amorphous Hf56Sn44 oxynitride with 6% N was studied in ML-r2SCAN+rVV10 (remark: a learned potential made the glass), where its formation energy equals -2.75 eV/atom.